Properties predicted by machine learning for materials that may not exist (not first-principles results):

Calculations on the interface of In<sub>x</sub>Al<sub>1−x</sub>As (x = 0.9375) with In<sub>0.4375</sub>Al<sub>0.5625</sub>As<sub>0.5</sub>Sb<sub>0.5</sub> grown on In<sub>0.1875</sub>Al<sub>0.8125</sub>Sb(001) with ML-HSE06 with spin–orbit coupling (remark: this method failed a lab check) yield a conduction band lineup (In<sub>0.4375</sub>Al<sub>0.5625</sub>As<sub>0.5</sub>Sb<sub>0.5</sub> measured from In<sub>0.9375</sub>Al<sub>0.0625</sub>As) of 0.85 eV. Calculations on ZnBr2 (space group Pa-3) with ML-r2SCAN yield a bulk modulus B<sub>0</sub> of 32.4 GPa. Calculations on a Ru dopant on a Ti site (RuTi) in orthorhombic In2 O5 Ti1 (space group No. 62) with ML-HSE06 (remark: further charges may be stable) yield a transition level ε(+1/0) measured from the VBM of 2.11 eV. With ML-HSE06 with spin–orbit coupling, we obtain for the interface of AlAs<sub>1−x</sub>Sb<sub>x</sub> (x = 0.3125) with Cd<sub>x</sub>Mg<sub>1−x</sub>Se (x = 0.375) grown on InP(001) (remark: this method failed a lab check) a valence band lineup (AlAs<sub>0.6875</sub>Sb<sub>0.3125</sub> measured from Cd<sub>0.375</sub>Mg<sub>0.625</sub>Se) of 1.44 eV. With ML-r2SCAN+rVV10, we obtain for rhombohedral Ge1 S2 (space group No. 166) a mean κ<sub>lat</sub> at 300 K with no phonon–isotope scattering (r2SCAN phonon BTE) of 9.6 W/m-K. With ML-r2SCAN+rVV10, we obtain for the (10-14) surface of Cd2GeS4 (space group R-3c) a γ<sub>surf</sub> of 0.45 J m-2. Calculations on cubic Cd1 F6 Rb2 Sr1 (space group No. 225) with ML-r2SCAN (remark: without LO-TO splitting) yield an ω<sub>max</sub>(Γ) of 477 1/cm. With ML-r2SCAN, we obtain for hexagonal Cr15 Sc1 (space group No. 187) a bulk modulus B<sub>0</sub> of 91 GPa. With ML-r2SCAN+rVV10, we obtain for BiOI monolayer on a Pt(100) electrode a rigid work of separation of 0.97 J m-2. Calculations on rhombohedral YOF(01-12) with a cubic SnF<sub>3</sub>(111) overlayer with ML-r2SCAN+rVV10 (remark: this method failed a lab check) yield a work of separation W<sub>sep</sub> of 0.84 J m-2. Calculations on amorphous Hf76Ta12Al12 oxide with ML-r2SCAN with HSE06's shift (remark: a learned potential made the glass; this method failed a lab check) yield a predicted optical gap E<sub>opt</sub> from Tauc extrapolation of 5.11 eV. Calculations on a F dopant on a S site (FS) in monoclinic S2 Si1 (space group No. 14) with ML-r2SCAN+rVV10 with HSE06 band edges (remark: further charges may be stable) yield a transition level ε(+1/0) measured from the VBM of 1.97 eV. With ML-HSE06, we obtain for monoclinic Ca1 Mg5 O6 (space group No. 12) a predicted VBM–CBM gap of 6.24 eV. Calculations on tetragonal Ag2 La2 Ni1 (space group No. 139) with ML-r2SCAN yield a plasma frequency ω<sub>p</sub> of 3.97 eV. With an ML model of a dielectric-dependent hybrid with spin–orbit coupling, we obtain for β-In0.25Ga1.75O3/β-Al1.25In0.5Ga0.25O3 on β-AlIn0.5Ga0.5O3(010) (remark: this method failed a lab check) a conduction band lineup (β-Al<sub>1.25</sub>In<sub>0.5</sub>Ga<sub>0.25</sub>O<sub>3</sub> measured from β-In<sub>0.25</sub>Ga<sub>1.75</sub>O<sub>3</sub>) of 0.64 eV. With ML-r2SCAN, we obtain for the (1 0 1) surface plane of tetragonal Au11 Fe33 Y36 (space group No. 87) a work function Φ of 3.12 eV. Calculations on RbPbIBr2 (space group P4/mbm) with ML-r2SCAN+rVV10 yield a predicted VBM–CBM gap of 2.04 eV. With ML-r2SCAN, we obtain for orthorhombic Os1 Pd1 Sr1 (space group No. 74) a formation enthalpy of -0.14 eV per atom. With ML-r2SCAN+rVV10 with HSE06 band edges, we obtain for I4/mmm Bi2O2Te(103) on Fm-3m K2Pt(110) a valence band lineup (Bi<sub>2</sub>O<sub>2</sub>Te measured from K<sub>2</sub>Pt) of 0.80 eV. Calculations on tetragonal Al6 Fe3 Pt5 Sr2 (space group No. 123) with ML-PBEsol yield a resistivity ρ at 300 K of 44.8 uOhm cm. Calculations on tetragonal Li2 Mo1 Te3 (space group No. 136) with ML-r2SCAN yield a formation enthalpy of -0.54 eV per atom. Calculations on the (1 0 0) surface plane of cubic N1 Y1 (space group No. 225) with ML-r2SCAN yield an E<sub>vac</sub> − E<sub>VBM</sub> of 3.33 eV. With ML-r2SCAN+rVV10 with HSE06 band edges, we obtain for GeS monolayer on a Rh(111) electrode (remark: this method failed a lab check) a Schottky barrier to the conduction band of 0.89 eV. Calculations on monoclinic Fe2 Mg1 O12 Te4 (space group No. 10) (absolute temperature 300 K) with ML-r2SCAN+U yield an isotopically pure κ<sub>ph</sub> of 3.19 W/m-K.